Machine-learning estimates, not calculations

Compound  Case  Method  Rate-limiting migration barrier [eV]
HfO2  +1 state of mobile interstitial P, polar orthorhombic  ML-r2SCAN  1.12